Compound & Space group & Case & Theory & Remark & Result \\
\hline
rhombohedral Nb5 Sn2 Ti1 & R3m, rhombohedral & - & ML-r²SCAN & - & formation enthalpy -0.20 eV atom⁻¹ \\
Mn3PdSi & P212121 & (211) surface & ML-r²SCAN & - & workfunction 4.25 eV \\
rhombohedral In1 Ni1 O3 (0001) surface & R$\bar{3}$c, rhombohedral & - & ML-r²SCAN & - & surface energy per unit area 1.33 J m-2 \\
NaLuS$_2$ (0001) [R$\bar{3}$m] covered by ZnO (11$\bar{2}$0) [P6$_3$mc], fit 2 & - & - & ML-r2SCAN+rVV10 with HSE06 band edges & - & band offset VBM(ZnO) − VBM(NaLuS$_2$) -1.40 eV \\
ZrSiSe/monolayer HfS$_2$ contact & - & - & ML-r2SCAN+rVV10 with HSE06 band edges & this method failed a lab check & n-type barrier height 0.29 eV \\
tetragonal Ge11 Ni9 Pr3 Si10 & I4mm, tetragonal & - & ML-r²SCAN & - & modulus of rigidity 62 GPa \\
Pd$_5$B$_2$ (100) [C2/c] with a GaN (110) [F$\bar{4}$3m] overlayer & - & - & ML-r2SCAN+rVV10 & this method failed a lab check & ideal work of separation (W$_{sep}$) 2.38 J m-2 \\
HfSiO$_4$ (100) [I4$_1$/amd] covered by TeO$_2$ (100) [P4$_1$2$_1$2] & - & - & ML-r2SCAN+rVV10 with HSE06 band edges & - & band offset VBM(TeO$_2$) − VBM(HfSiO$_4$) 1.44 eV \\
tetragonal At1 Cl1 I2 N1 Si2 & P$\bar{4}$2m, tetragonal & - & ML-r²SCAN & - & low-frequency dielectric constant 5.96 \\
amorphous C61B19Si20 at 2.455 g/cm³ & - & - & ML-r2SCAN+rVV10 & a learned potential made the glass & energy of formation from the elements 0.42 eV atom⁻¹ \\
InGaZnO$_4$ (11$\bar{2}$0) [R3m] covered by ZnSiN$_2$ (010) [Pna2$_1$], fit 2 & - & - & ML-r2SCAN+rVV10 with HSE06 band edges & - & band offset VBM(ZnSiN$_2$) − VBM(InGaZnO$_4$) 0.86 eV \\
Al$_{0.94}$Mg$_{0.06}$O$_{1.47}$ glass & - & - & ML-r2SCAN with HSE06's shift & a learned potential made the glass; this method failed a lab check & estimated E$_g$ (Tauc) 5.42 eV \\
Si & Cmcm & N on Si's site & an ML model of the study of a defect (r2SCAN, against HSE06's band edges) & further charges may be stable & mid-gap defect formation energy in the most favourable chemical-potential limit 3.66 eV \\
GaAsO3 & R3m & - & ML-HSE06 & - & ε$_∞$ 3.51 \\
tetragonal Cd1 I4 Rb2 (001) surface & I4/mmm, tetragonal & - & ML-r2SCAN+rVV10 & - & ionization potential (IP) 5.82 eV \\
orthorhombic osmium monosilicide (011) surface & Pnma, orthorhombic & - & an ML model of the study of adsorption in HSE06 (starting from r2SCAN's structures) & - & ΔE_H* (HSE06) -0.73 eV \\